Surrogate-model predictions

With surrogate r2SCAN+rVV10, we obtain for cubic MgAg (110) on cubic gallium arsenide (110) (remark: this method failed a lab check: work of separation) a W<sub>sep</sub> of 1.33 J/m^2.
Calculations on orthorhombic hafnium pentatelluride (010) on rhombohedral indium monoselenide (0001) with surrogate r2SCAN+rVV10 (remark: this method failed a lab check: work of separation) yield a W<sub>sep</sub> of 0.2 J/m^2.
Calculations on Fm-3m YN(100) on Fm-3m PbTe(100) with surrogate r2SCAN+rVV10 yield a W<sub>sep</sub> of 0.6 J/m^2.
With surrogate r2SCAN+rVV10, we obtain for orthorhombic Y<sub>4</sub>C<sub>5</sub> (100) on cubic gallium antimonide (110) (remark: this method failed a lab check: work of separation) a W<sub>sep</sub> of 1.12 J/m^2.
Calculations on monoclinic Ti<sub>8</sub>Se<sub>3</sub> (20-1) on hexagonal niobium nitride (10-10) with surrogate r2SCAN+rVV10 yield a W<sub>sep</sub> of 4.12 J/m^2.
With surrogate r2SCAN+rVV10, we obtain for tetragonal Zr<sub>3</sub>Te (100) on cubic Co<sub>2</sub>MnSi (110) a W<sub>sep</sub> of 3.15 J/m^2.
Calculations on cubic germanium (100) on orthorhombic silver copper sulfide (010) with surrogate r2SCAN+rVV10 yield a W<sub>sep</sub> of 1.52 J/m^2.
Calculations on cubic platinum (110) on cubic Cu<sub>3</sub>VS<sub>4</sub> (110) with surrogate r2SCAN+rVV10 (remark: this method failed a lab check: work of separation) yield a W<sub>sep</sub> of 2.03 J/m^2.